Values estimated by a neural network for possibly hypothetical materials (not first-principles results).

According to an ML model of a dielectric-dependent hybrid with spin–orbit coupling, LaAl0.75In0.25O3/KTaO3, coherently strained to (001)-oriented LaScO3 (remark: this method failed a lab check) has a hole barrier from the first layer into the second of 0.0 eV. According to an ML model of a dielectric-dependent hybrid with spin–orbit coupling, K0.5Na0.5TaO3/Ba0.5Sr0.5ZrO3, coherently strained to (001)-oriented KNbO3 (remark: this method failed a lab check) has a hole barrier from the first layer into the second of 0.2 eV. According to an ML model of a dielectric-dependent hybrid with spin–orbit coupling, CaSnO3/SrSnO3 on PbHf0.25Ti0.75O3(001) (remark: this method failed a lab check) has a hole barrier from the first layer into the second of 0.0 eV. At the ML model of a dielectric-dependent hybrid with spin–orbit coupling level, AgNbO3/YScO3, coherently strained to (001)-oriented PbTiO3 (remark: this method failed a lab check) shows a hole barrier from the first layer into the second of 0.9 eV. According to an ML model of a dielectric-dependent hybrid with spin–orbit coupling, BiScO3/SrSnO3 on Ba0.5Pb0.5Ti0.25Ge0.75O3(001) (remark: this method failed a lab check) has a hole barrier from the first layer into the second of 1.7 eV. At the ML model of a dielectric-dependent hybrid with spin–orbit coupling level, β-Al1.5In0.25Ga0.25O3/β-Al1.25In0.25Ga0.5O3 on β-Ga2O3(−201) (remark: this method failed a lab check) shows a hole barrier from the first layer into the second of -0.1 eV. At the ML model of a dielectric-dependent hybrid with spin–orbit coupling level, CaSn0.75Ti0.25O3/KNbO3 on BaSnO3(001) (remark: this method failed a lab check) shows a hole barrier from the first layer into the second of -0.6 eV. According to an ML model of a dielectric-dependent hybrid with spin–orbit coupling, KTaO3/Ca0.5Pb0.5Sn0.5Ti0.5O3, coherently strained to (001)-oriented SrTiO3 (remark: this method failed a lab check) has a hole barrier from the first layer into the second of -1.4 eV. According to an ML model of a dielectric-dependent hybrid with spin–orbit coupling, β-(Al0.375Ga0.625)2O3/β-Al0.25In0.5Ga1.25O3, coherently strained to (−201)-oriented β-Al0.75Ga1.25O3 (remark: this method failed a lab check) has a hole barrier from the first layer into the second of -0.6 eV. According to an ML model of a dielectric-dependent hybrid with spin–orbit coupling, PbHfO3/KNbO3, coherently strained to (001)-oriented KNbO3 (remark: this method failed a lab check) has a hole barrier from the first layer into the second of 0.7 eV. According to an ML model of a dielectric-dependent hybrid with spin–orbit coupling, LaInO3/SrZr0.25Hf0.75O3 on La0.5Bi0.5ScO3(001) (remark: this method failed a lab check) has a hole barrier from the first layer into the second of 0.7 eV. According to an ML model of a dielectric-dependent hybrid with spin–orbit coupling, SrZr0.25Hf0.75O3/SrHf0.5Sn0.5O3, coherently strained to (001)-oriented SrZrO3 (remark: this method failed a lab check) has a hole barrier from the first layer into the second of 0.1 eV.